Machine-learning estimates, not calculations

[estimated r2SCAN+rVV10] Fd-3m LaMg2(100) on Fdd2 Y3Ge5(001): ideal work of separation = 2.17 J/m²
[estimated r2SCAN+rVV10] cubic NbN(100)/L12 ScRh₃(100) interface: ideal work of separation = 3.63 J/m²
[estimated r2SCAN+rVV10] L12 VIr₃(110)/cubic NaCl(100) interface (remark: this method failed a lab check: work of separation): ideal work of separation = 0.7 J/m²
[estimated r2SCAN+rVV10] cubic RuAl(111)/rock-salt PaN(100) interface: ideal work of separation = 4.7 J/m²
[estimated r2SCAN+rVV10] Zn(0001) deposited on MoSi₂(001) (remark: this method has passed no lab check, and failed one on pairs that react): ideal work of separation = 1.86 J/m²
[estimated r2SCAN+rVV10] hexagonal Hf(0001)/orthorhombic IrSi(101) interface: ideal work of separation = 4.7 J/m²
[estimated r2SCAN+rVV10] I4/mmm Hf3Te2(001) on Fm-3m CaF2(110) (remark: this method failed a lab check: work of separation): ideal work of separation = 0.29 J/m²
[estimated r2SCAN+rVV10] pyrite-type CuS₂(100)/ferroelectric orthorhombic ZrO₂(100) interface (remark: this method failed a lab check: work of separation): ideal work of separation = 0.41 J/m²